Values estimated by a neural network for materials that may not exist.

Formula, Symmetry, Case, Functional, Energy of formation [eV]
La3LiSb2Te2, No. 24, "neutral point defect V_{Li}, Li-rich", ML-r²SCAN+rVV10, 1.6
Sc3BrNi, No. 74, "neutral point defect V_{Ni}, Ni-rich", ML-r2SCAN meta-GGA, 1.8
La6ZnAu2, P-62m, "neutral Zn vacancy, Zn-rich", ML-r²SCAN+rVV10, 1.2
C6H11AlCl2O, No. 2, "neutral point defect V_{Cl}, Cl-rich", ML-r2SCAN meta-GGA, 4.0
RbLiSnO2, No. 12, "neutral point defect V_{O}, O-rich", ML-r2SCAN meta-GGA, 4.5
Hf6PdGe2, No. 164, "neutral point defect V_{Ge}, Ge-rich", ML-r2SCAN meta-GGA, 3.7
Zr2Ga3Ru, No. 194, "neutral point defect V_{Ru}, Ru-rich", ML-r2SCAN meta-GGA, 2.1
LaAg4B2SbS8, No. 8, "neutral point defect V_{S}, S-rich", ML-r²SCANh, 1.8